BaCu2V2O8 in I-42d by ML-r²SCAN -> bulk modulus K 86 GPa
HfP5Ti2 in Cmc21 by ML-r2SCAN+U -> formation energy per atom -0.98 eV atom⁻¹
AuIn2 (111)/1L Bi2Se3 contact by ML-r2SCAN+rVV10 with HSE06 band edges (remark: this method failed a lab check) -> electron injection barrier -0.85 eV
(100) Cl8Sn2U surface in C2/m by ML-r2SCAN+rVV10 -> surface energy σ 0.15 J m⁻²
Se2Y3 in R-3m by ML-r2SCAN+rVV10, from the Fermi surface -> direction-averaged plasma frequency 2.40 eV
barium germanate (BaGeO3) in P63/mmc, (11-20) facet, from the bulk band edges by ML-HSE -> ionisation energy 7.26 eV
LiMnO4Ti in P3121 by ML-r2SCAN+U+rVV10 (remark: without LO-TO splitting) -> highest phonon wavenumber at q = 0 (without LO–TO splitting) 743 cm⁻¹
GaAs/In0.125Al0.625Ga0.25N, (0001) orientation, at the in-plane lattice constant of GaN by ML-HSE06 with spin–orbit coupling (remark: this method failed a lab check) -> CBM of In0.125Al0.625Ga0.25N relative to GaAs 0.39 eV
C12CoN4Na12O4 in P-1 by ML-r2SCAN+rVV10 -> CBM effective mass 7.7 m0
(0001) InIrNa2S4 surface in R-3m by ML-r²SCAN -> surface energy σ 0.61 J m⁻²
S5Sn2Zn in Cmcm, v_Sn by ML-r2SCAN with HSE06 band edges (remark: further charges may be stable) -> (+/0) level relative to the valence band maximum 0.66 eV
Pnma BaCl2(100) on Pm-3m BaZrO3(100) by ML-r2SCAN+rVV10 with HSE06 band edges -> VBM of BaCl2 relative to BaZrO3 -0.50 eV
Li2MgO8W2 in I-4m2 by ML-r²SCAN -> r2SCAN-BTE orientationally averaged lattice thermal conductivity at 300 K in the isotopically pure limit 3.05 W m-1 K-1
Li7O24Ti11 in C2/m, v_Ti^×, Ti-rich conditions by ML-r²SCAN -> E_f 2.79 eV
Ta0.6Zr0.4O2.3/1L MoTe2 insulator-semiconductor interface by ML-r2SCAN with hybrid band edges (remark: a learned potential made the glass; this method failed a lab check) -> electron injection barrier 0.74 eV
Pb/AlAs (110) Schottky contact by ML-r²SCAN -> interface energy per unit area 0.76 J m⁻²
orthorhombic Y4C5 (110) on a tetragonal Zr2Si (001) substrate, coincidence cell 2 by ML-r2SCAN+rVV10 (remark: this method failed a lab check) -> W_sep 2.69 J m⁻²
C8H8CuN4NaO2Se4 in P21/c by ML-r2SCAN+rVV10 -> CBM effective mass 8.6 m0
(105) Ge2N surface in I41/amd by an ML model of the study of adsorption in HSE06 (starting from r2SCAN's structures) -> HSE06 ΔE_ads(Cl) -0.83 eV
tetragonal Sm2O2Te (101) on a benitoite-type BaTiSi3O9 (11-20) substrate by ML-r2SCAN+rVV10 (remark: this method failed a lab check) -> W_sep 1.35 J m⁻²
ScC in Pmmn by ML-r²SCAN -> bulk resistivity at room temperature 71 micro-ohm cm
Pb3O4 in P42/mbc by ML-r²SCAN -> static k value 15.5
BaLi2O3 in R-3c by ML-r²SCAN -> effective mass of a hole (m*_h) 2.47 m0
Si0.9375Ge0.0625/AlAs0.5625P0.4375, (110) orientation, at the in-plane lattice constant of Si0.65625Ge0.34375 by ML-HSE06 with spin–orbit coupling (remark: this method failed a lab check) -> CBM of AlAs0.5625P0.4375 relative to Si0.9375Ge0.0625 0.13 eV